Neural-network predictions for materials that may not exist (not calculations)

ML-r²SCAN+rVV10 gives C₁₃H₁₆Br₄O₃ in P2/m, #10 a hole mass of 7.0 m₀.

ML-DFT (r2SCAN) gives AgGeF₃ in C2/m, #12 a hole mass of 1.99 m₀.

ML-r²SCAN+rVV10 gives SbB₃O₆ in P2₁2₁2₁, #19 a hole mass of 3.7 m₀.

ML-r²SCAN+rVV10 gives LiTl₂AgS₄ in I4̄, #82 a hole mass of 1.01 m₀.

ML-r²SCAN+U gives Mn₂GeO₅ in C2/c, #15 a hole mass of 2.78 m₀.

ML-DFT (r2SCAN) gives SrUON₂ in P4/mmm, #123 a hole mass of 0.62 m₀.

ML-r²SCAN+rVV10 gives Na₃ScNb₂Br₁₁Cl in P3̄m1, #164 a hole mass of 6.3 m₀.

ML-r²SCAN+U gives Li3MnCr2O6 in P1 a hole mass of 7.8 m₀.

ML-r²SCAN+rVV10 predicts that Cs3BrCl2 in P-3m1 has a hole mass of 5.7 m₀.

ML-r²SCAN+rVV10 predicts that CaIn₂Se₂Te₂ in Cccm, #66 has a hole mass of 0.60 m₀.

ML-DFT (r2SCAN) predicts that LuMgF₅ in Cmcm, #63 has a hole mass of 6.5 m₀.

ML-r²SCAN+rVV10 gives CaSiS₃ in C2/c, #15 a hole mass of 1.66 m₀.

ML-HSE06 with spin-orbit coupling where it matters, averaged at 300 K, over all directions gives Zn₅TeS₄ in Pba2, #32 a HSE06 mean hole effective mass m_h* of 0.62 m₀.

ML-r²SCAN+rVV10 predicts that BaSb₂Se₄ in P4₂/mmc, #131 has a hole mass of 0.96 m₀.

an ML model of a calculation of effective masses (r²SCAN on HSE06's structure, without spin-orbit coupling) predicts that BaSr₂Ni₆S₉ in P1̄, #2 has a direction-averaged hole mass of 2.49 m₀.

ML-DFT (r2SCAN) gives Rb₂Pd(CN)₄ in P6₁, #169 a hole mass of 7.1 m₀.